ML-DFT (r2SCAN) predicts that CsSmBi₂S₆ (No. 4) (at a temperature of 300 K) has a median free path (heat carriers) of 20.1 nm.